Estimates, from a fitted model

# ML-estimated volume per atom [Å³]; ML-estimated characteristic Debye temperature [K]; ML-estimated highest phonon frequency [cm⁻¹]; ML-estimated melting point [K]
F8H12I2S (C2/c), 13.44, 176, 2523, 288
Ca2As2S5, 23.4, 280, 400, 1000
AsC3S3IO11, 16.35, 241, 1699, 522
SrYFeO4, 13.04, 472, 674, 1937
SrSb2Pt, 26.1, 219, 174, 1418
Nb0.2Sb0.8CI3BrNF6, 24.1, 123, 1459, 402
LaBTeO6 (No. 14), 12.80, 438, 1031, 1756
Tm2Au, 24.5, 190, 150, 1674